Values estimated by a neural network for known or invented materials

When LiPuClF4 [P4/mmm] is calculated with ML-r²SCAN and HSE06, the high-frequency relative permittivity is 2.70.

We ran ML-r²SCAN+rVV10 on As–Sb–Te–S glass (6 at.% As, 10 at.% Sb, 57 at.% Te and 27 at.% S) (remark: a learned potential made the glass) and found that its formation energy is 0.04 eV/atom.

When MnNb2As2Se3O20 [P-1] is calculated with ML-r2SCAN, the effective mass of holes is 17.9 m₀.

We ran ML-HSE06 on the LaHfNbO5 (0001) surface [P3] (from the bulk band edges) and found that its ionization potential is 3.24 eV.